Surrogate-model predictions

Within ML-HSE06, the nearest-neighbour configuration of Te on the O sublattice and interstitial Cu in α-Al2O3 is found to have a binding energy of the pair in charge state +1 of 0.64 eV.
Within ML-predicted HSE06, a nearest-neighbor pair of substitutional Sc on the Ga sublattice and K on the Ga site in zinc-blende GaAs (F-43m) is found to have a binding energy (positive if they attract) (K_Ga(-1) + Sc_Ga(0) → K_Ga–Sc_Ga(-1)) of 0.07 eV.
Substitutional Te on the O site in the first coordination shell of Sn substituting for Si in alpha-quartz SiO2 was studied in ML-predicted HSE06, where its binding energy (positive if they attract) (Sn_Si(0) + Te_O(0) → Sn_Si–Te_O(0)) equals 0.67 eV.
Within estimated HSE06, the As_N-Sc_Al pair in wurtzite AlN is found to have an energy gain upon As_N(+3) + Sc_Al(0) → As_N–Sc_Al(+3) of 0.58 eV.
Within estimated HSE06, the Be_i defect and La at a site normally held by Ga side by side in wurtzite GaN is found to have a binding energy of the pair in charge state +1 of 0.43 eV.
Within ML-estimated HSE06, a nearest-neighbor pair of an extra, interstitial H atom and Sb at a Mo site in 2H-MoS2 (P63/mmc) is found to have an energy released by the reaction Sb_Mo(-1) + H_i(+1) → Sb_Mo–H_i(0) of 0.71 eV.
Within ML-predicted HSE06, Ta on W's site next to Ta on W's site in 2H-WSe2 is found to have a binding energy (positive if they attract) (Ta_W(-1) + Ta_W(-1) → Ta_W–Ta_W(-2)) of -0.56 eV.
The Sn-on-Mg substitution directly beside P on the O sublattice in MgO (Fm-3m) was studied in ML-HSE06, where its binding energy (attraction positive) for P_O(-1) + Sn_Mg(+2) → P_O–Sn_Mg(+1) equals 2.13 eV.
An interstitial Si atom with the Pt-on-Si substitution as its nearest neighbour in silicon was studied in ML-HSE06, where its fixed-charge binding energy for Pt_Si(0) + Si_i(+2) → Pt_Si–Si_i(+2) equals 1.85 eV.
The Si-on-Zn substitution directly beside an extra O atom between lattice sites in zinc-blende ZnS was studied in surrogate HSE06, where its neutral complex dissociation energy equals 3.22 eV.
Within ML-predicted HSE06, interstitial Cr immediately neighbouring Zn occupying one Ge site in diamond-cubic Ge (Fd-3m) is found to have a binding energy (positive if they attract) (between neutral defects) of 2.3 eV.
Within surrogate HSE06, a complex of As on the Ga site and Re on the Ga site in β-Ga2O3 (C2/m) is found to have a binding energy (positive if they attract) (As_Ga(+2) + Re_Ga(+3) → As_Ga–Re_Ga(+5)) of -1.86 eV.
Within ML-estimated HSE06, a single Cr interstitial immediately neighbouring the F_O substitutional defect in rutile TiO2 (P42/mnm) is found to have an energy released by the reaction F_O(+1) + Cr_i(0) → F_O–Cr_i(+1) of 0.15 eV.
Within ML-estimated HSE06, N in place of one O atom next to Re in place of one Hf atom in m-HfO2 is found to have a binding energy of the pair in charge state -2 of 0 eV.
Within surrogate HSE06, substitutional Ga on the C sublattice paired with N at a C site in 4H-SiC (P63mc) is found to have a binding energy (positive if they attract) (Ga_C(-1) + N_C(+1) → Ga_C–N_C(0)) of 0.72 eV.
Within ML-estimated HSE06, the As_O-B_Si complex in hafnon, HfSiO4 is found to have a binding energy (positive if they attract) (As_O(0) + B_Si(-1) → As_O–B_Si(-1)) of 0.95 eV.
A vacancy on the P sublattice in the first coordination shell of Cl occupying one P site in zinc-blende InP was studied in ML-predicted HSE06, where its binding energy for Cl_P(+2) + v_P(-1) → Cl_P–v_P(+1) equals 0.94 eV.
A single Y atom replacing Sn paired with one In atom in place of a host Sn atom at nearest-neighbour distance in litharge-type SnO was studied in estimated HSE06, where its binding energy (positive if they attract) (In_Sn(-1) + Y_Sn(+1) → In_Sn–Y_Sn(0)) equals 0.24 eV.
Within surrogate HSE06, a complex of iron in place of one zinc atom and phosphorus in place of one indium atom in crystalline InGaZnO4, with Ga and Zn ordered in rows is found to have a binding energy for Fe_Zn(+1) + P_In(+2) → Fe_Zn–P_In(+3) of -0.46 eV.
Within ML-estimated HSE06, Zn occupying one Sr site directly beside the C-on-Ti substitution in tetragonal SrTiO3 (I4/mcm) is found to have a pair binding energy for a Fermi level at the conduction band's bottom of 0.32 eV.
Se at an As site beside Sc replacing an Al atom in cubic AlAs was studied in estimated HSE06, where its binding energy associated with Sc_Al(0) + Se_As(+1) → Sc_Al–Se_As(+1) equals 0.22 eV.
Within ML-predicted HSE06, interstitial H as a nearest neighbour of a single Ta atom replacing Zn in wurtzite ZnO is found to have a neutral complex dissociation energy of -0.3 eV.
Within ML-predicted HSE06, a single Se atom replacing P as a nearest neighbour of one N atom in an interstitial position in zinc-blende GaP is found to have a binding energy (positive if they attract) (between neutral defects) of 1.82 eV.
Within estimated HSE06, the La_Cd-Zr_Cd complex in cubic CdTe is found to have an energy lowering upon pairing, La_Cd(+1) + Zr_Cd(+2) → La_Cd–Zr_Cd(+3) of -0.45 eV.